# A fitted model's guesses for real and hypothetical materials (not first-principles results)

When amorphous In53Zn18Sn16Mg13 oxide is calculated with ML-r²SCAN (remark: a learned potential made the glass), the zero-frequency dielectric constant is 15.

We ran ML-r²SCANh on Ba₆Sr₃Ti₃S₁₀O₅ [P4/ncc, no. 130] and found that its high-frequency dielectric constant ε_∞ is 4.6.

When Zr3Ir3GaSi2 [P-62m] is calculated with ML-GGA-PBEsol, the enthalpy of formation is -1.0 eV/atom.

We ran ML-r²SCAN with HSE06 band edges on 4H-SiC (0001) with a Ca₅Si₃ overlayer (remark: this method failed a lab check) and found that its Schottky barrier height for electrons is 1.1 eV.

When RhSn2 on diamond(001) is calculated with ML-r²SCAN with HSE06 band edges (remark: this method failed a lab check), the Schottky barrier height for electrons is 4.6 eV.

When V₄Zn₅ (116) [I4/mmm, no. 139] is calculated with ML-r²SCAN+rVV10, the work function φ is 4.1 eV.

We ran ML-HSE06 with spin–orbit coupling on a Mg₀.₉₃₇₅Hg₀.₀₆₂₅S/Sn₀.₀₆₂₅Ge₀.₉₃₇₅ heterostructure on GaAs(001) (remark: this method failed a lab check) and found that its conduction-band offset (Ge₀.₉₃₇₅Sn₀.₀₆₂₅ minus Hg₀.₀₆₂₅Mg₀.₉₃₇₅S) is -0.3 eV.

We ran ML-r²SCAN+U+rVV10 on RbTlTe [Pnma, no. 62] and found that its predicted E_gap is 1.5 eV.

We ran ML-BEEF-vdW, on RPBE's structures on ScNiSn (130) [Cmcm, no. 63] and found that its ΔE_ads of H* (DFT, BEEF-vdW) is -0.7 eV.

We ran an ML model of a dielectric-dependent hybrid with spin–orbit coupling on SrHf0.75Ti0.25O3/BaSnO3 on CaHfO3(001) (remark: this method failed a lab check) and found that its conduction-band offset (BaSnO₃ minus SrHf₀.₇₅Ti₀.₂₅O₃) is -1.7 eV.

When Li₃PaO₄ [C2/c, no. 15] is calculated with ML-r²SCAN, the mean linear CTE at 300 K is 21 10⁻⁶/K.

When Sr₂ZrTiO₆ [Fmmm, no. 69] is calculated with ML-HSE, the predicted E_gap is 4.0 eV.

We ran ML-r²SCAN and r²SCAN+rVV10 on manganese molybdate [P2₁/c, no. 14] and found that its static k value is 10.

When Li₅AcMnSb₂Te₂S₃ [R3m, no. 160] is calculated with ML-HSE, the predicted E_gap is 1.2 eV.

When KCdAg₂Te₄ (103) [I4mm, no. 107] is calculated with ML-r²SCAN+rVV10, the γ_surf is 0.4 J/m2.

When a Zn (0001)/Sr-terminated SrHfO₃ (010) (orthorhombic perovskite type) stack is calculated with ML-r²SCAN+rVV10 (remark: this method failed a lab check), the interfacial work of separation is 0.8 J/m2.

We ran ML-r²SCAN+rVV10 on glassy Ge₃₉Te₅₃Se₈ (remark: a learned potential made the glass) and found that its Young modulus is 24 GPa.

We ran ML-r²SCAN on a learned potential's paths on Sr vacancy diffusion in Sr₅Ge₈O₂₁ [C2/c, no. 15] (ion charge: 2, path: the easiest) and found that its migration energy is 1.7 eV.

When Mn₂CdSe₃ [Cmc2₁, no. 36] is calculated with ML-HSEsol, the high-frequency dielectric constant ε_∞ is 5.6.

When Ca₃InGaSiO₈ [Cmc2₁, no. 36] is calculated with ML-HSE, the predicted E_gap is 4.6 eV.

When Ca₂Pd₃Ga₄Ge [P-4m2, no. 115] is calculated with ML-r²SCAN, the intrinsic resistivity at 300 K is 31 μΩ cm.

We ran ML-r²SCAN on PtGe₂O₆ (110) [P4₂/mnm, no. 136] and found that its γ_surf is 1.3 J/m2.

We ran ML-HSE on glassy Ga₁₃Ge₈₇ (remark: a learned potential made the glass) and found that its predicted electronic band gap ignoring tail states is 1.6 eV.

We ran ML-r²SCAN on amorphous Sb95Al5 oxynitride with 36% N (remark: a learned potential made the glass) and found that its form. energy is -1.2 eV/atom.